# Machine-learning estimates (not calculations)

Calculations on Na2Fe3O6 (space group C2/m) with ML-r2SCAN+U yield a largest atomic magnetic moment of 3.88 Bohr magnetons. Calculations on Ba2CoMn2O7Sc (space group No. 47) with ML-r2SCAN+U shifted to the HSE06 gap yield a static electronic birefringence of 0.099. Calculations on BaCuAlSn2 (space group I-4m2) with ML-r2SCAN yield an ε″ (interband, 5 eV) of 6.35. Calculations on LiGd3AuO7 (space group Pm) with ML-r2SCAN shifted to the HSE06 gap yield a birefringence at 589 nm of 0.51.